According to ML-r2SCAN+rVV10, amorphous La$_{0.65}$Ti$_{0.26}$Zr$_{0.09}$O$_{1.675}$ (remark: a learned potential made the glass) has a Young's modulus of 91 GPa.
According to ML-DFT (r2SCAN), monoclinic Sn$_{5}$Pd$_{8}$S$_{5}$ (P2/m, monoclinic) has a shear modulus of 28 GPa.